Properties predicted by machine learning for possibly hypothetical materials (not first-principles results)

## Ba4AlSb4 (P4_2/nmc)
ML-r2SCAN+rVV10 results
ratio of absorption cross-section to particle volume for a small sphere suspended in water at wavelengths of 400 to 700 nm: 9.2 μm²/μm³

## SrHf2ZrTi2Au2 (Pmma)
ML-r2SCAN results
ratio of absorption cross-section to particle volume for a small sphere suspended in water at wavelengths of 400 to 700 nm: 16.8 μm²/μm³

## ScRhAuCo (I-4m2)
ML-r2SCAN results
ratio of absorption cross-section to particle volume for a small sphere suspended in water at wavelengths of 400 to 700 nm: 12.0 μm²/μm³

## Hf2LiAg9 (P4/mmm)
ML-r2SCAN results
ratio of absorption cross-section to particle volume for a small sphere suspended in water at wavelengths of 400 to 700 nm: 21.4 μm²/μm³